# Approximate values from a learned model (not first-principles results)

According to ML-r2SCAN+rVV10, monolayer PdSe2 on Pt(111) has a rigid work of separation of 1.78 J m-2.

At the ML-r2SCAN+rVV10 level, monolayer SnSe2 on Bi(01-12) shows a rigid work of separation of 0.41 J m-2.

According to ML-r2SCAN+rVV10, monolayer WSSe (S side down) on Mo(100) has a rigid work of separation of 1.97 J m-2.

According to ML-r2SCAN+rVV10, monolayer BiOBr on Pb(111) has a rigid work of separation of 0.31 J m-2.

At the ML-r2SCAN+rVV10 level, the Hf(0001)/HfS2 monolayer junction shows a rigid work of separation of 2.71 J m-2.

According to ML-r2SCAN+rVV10, the Ni(100)/MoS2 monolayer junction has a rigid work of separation of 1.78 J m-2.

At the ML-r2SCAN+rVV10 level, the Sn(100)/BiOCl monolayer junction shows a rigid work of separation of 0.27 J m-2.

At the ML-r2SCAN+rVV10 level, the Pd(111)/ZrS3 monolayer junction shows a rigid work of separation of 1.81 J m-2.